Predictions of a model fitted to DFT

## triclinic V<sub>2</sub>AlScO<sub>6</sub> (P1)
ML-r2SCAN+U and HSE06 results
ε<sub>∞</sub>: 4.5

## tetragonal ScMgNaTeSe<sub>2</sub> (P4<sub>1</sub>)
ML-HSE06 results
ε<sub>∞</sub>: 6.0